{"formula": "Co3SiW2", "sg": "P6_3/mmc, #194", "xc": "ML-r2SCAN", "enthalpy of formation [eV/atom]": -0.20}
{"formula": "AlFe2MnO12Y4", "sg": "P2_1/c, #14", "xc": "ML-r2SCAN", "enthalpy of formation [eV/atom]": -3.07}
{"formula": "Gd3Zr6Zn10Ni5", "sg": "R3m", "xc": "ML-r2SCAN", "enthalpy of formation [eV/atom]": -0.37}
{"formula": "CuSb2Sn2", "sg": "I4_1/amd, #141", "xc": "ML-HSE06+D3", "enthalpy of formation [eV/atom]": 0.07}